Properties predicted by machine learning for known or invented materials (not first-principles results)

1. orthorhombic La₂Fe₃In₅ (Cmc2₁, no. 36): ML-DFT (r2SCAN) g(E_F) 0.570 per eV per atom
2. tetragonal V₄Ir₅Ga (P4/mmm, no. 123): ML-DFT (r2SCAN) g(E_F) 0.654 per eV per atom
3. CsPdNpSe3 (Cmcm): ML-r2SCAN+rVV10 g(E_F) 0.428 per eV per atom
4. Ru2IrGa3 (P4/mmm): ML-DFT (r2SCAN) g(E_F) 0.587 per eV per atom
5. Mg6Ag5Ge (P2/m): ML-DFT (r2SCAN) g(E_F) 0.260 per eV per atom
6. orthorhombic SrTi₃Bi₄ (Fmmm, no. 69): ML-r2SCAN+rVV10 g(E_F) 0.345 per eV per atom
7. tetragonal Ir₂PtGe (P4/mmm, no. 123): ML-DFT (r2SCAN) g(E_F) 0.365 per eV per atom
8. orthorhombic YbPtInGa (Pnma, no. 62): ML-DFT (r2SCAN) g(E_F) 0.81 per eV per atom
9. orthorhombic Zr₂TiNi₃ (Imma, no. 74): ML-DFT (r2SCAN) g(E_F) 0.82 per eV per atom
10. triclinic NdRhSn (P-1, no. 2): ML-DFT (r2SCAN) g(E_F) 0.468 per eV per atom
11. rhombohedral Ho₃Ni₆Pt₂ (R3m, no. 160): ML-DFT (r2SCAN) g(E_F) 0.652 per eV per atom
12. tetragonal ZnGa₇Ni₁₇Pd₃ (P4/nmm, no. 129): ML-DFT (r2SCAN) g(E_F) 0.565 per eV per atom
13. monoclinic SrPt₂InSb (P2₁/m, no. 11): ML-DFT (r2SCAN) g(E_F) 0.459 per eV per atom
14. orthorhombic Tc₃Ni₄IrN₄ (Cmmm, no. 65): ML-r2SCAN+rVV10 g(E_F) 0.612 per eV per atom
15. triclinic BaYZnIn₂ (P-1, no. 2): ML-DFT (r2SCAN) g(E_F) 0.502 per eV per atom
16. PuIn2 (I41/amd): ML-DFT (r2SCAN) g(E_F) 0.88 per eV per atom
17. Cu3Hf2In8 (Cmmm): ML-DFT (r2SCAN) g(E_F) 0.312 per eV per atom
18. orthorhombic SrNiAu (Imma, no. 74): ML-DFT (r2SCAN) g(E_F) 0.356 per eV per atom
19. rhombohedral FrYbS₂ (R-3m, no. 166): ML-r2SCAN+rVV10 g(E_F) 0.406 per eV per atom
20. trigonal BaMgAg₂Y₂ (P-3m1, no. 164): ML-DFT (r2SCAN) g(E_F) 0.86 per eV per atom
21. YIrCa4Ga (P4/mmm): ML-DFT (r2SCAN) g(E_F) 0.567 per eV per atom
22. rhombohedral AmCuPO (R-3m, no. 166): ML-DFT (r2SCAN) g(E_F) 0.75 per eV per atom
23. cubic Ti₆PdMg (Pm-3, no. 200): ML-DFT (r2SCAN) g(E_F) 1.03 per eV per atom
24. orthorhombic Sr₂PdAuY₄ (Amm2, no. 38): ML-DFT (r2SCAN) g(E_F) 0.78 per eV per atom